compound & space group & case & functional & remark & result \\
\hline
LuZr2TaPbC3 & P-6m2 & - & ML-DFT-r2SCAN & - & elastic shear modulus 105 GPa \\
amorphous N61Si27B12 oxide & - & - & ML-r²SCAN+rVV10 & a learned potential made the glass & formation energy -1.8 eV per atom \\
YB2 on BP(001) & - & - & ML-r²SCAN with HSE06 band edges & this method failed a lab check & Schottky barrier to the conduction band 1.1 eV \\
monoclinic Nb2O5 & #15 & interstitial oxygen (O_i), at the allowed chemical potentials that minimize its formation energy & ML-r²SCAN with HSE06 band edges & further charges may be stable & midgap formation energy 2.6 eV \\
CoIn2/3C-SiC (001) interface & - & - & ML-DFT-r2SCAN & - & interfacial energy 1.7 J/m² \\
YZnAsO & R-3m & Zn vacancy, in the growth that favours it most & ML-r²SCAN with HSE06 band edges & further charges may be stable & midgap formation energy -0.3 eV \\
Cu with Tl in solid solution (400 K) & - & - & ML-DFT-r2SCAN & - & segregation free energy at grain boundaries (ΔF_seg) -0.8 eV \\
Cmcm ZrSi2(021) on Pnma Sr3SiO(010) & - & - & ML-r²SCAN+rVV10 & this method failed a lab check & work of separation W_sep 1.4 J/m² \\
Zn0.38Hf0.27Y0.19Al0.16O1.445 glass & - & - & ML-DFT-r2SCAN & a learned potential made the glass & static dielectric constant 16 \\
monoclinic Cu2Au3Zn4 & #12 & (100)-oriented surface & ML-DFT-r2SCAN & - & work function 4.5 eV \\
cubic RbTaTl2In4F18 & #225 & - & ML-DFT-r2SCAN & - & electron effective mass m* 1.3 m_0 \\
cubic MgRh2O4 (111) on a rhombohedral Al2O3 (0001) substrate & - & - & ML-r²SCAN+rVV10 & this method failed a lab check & work of separation W_sep 3.2 J/m² \\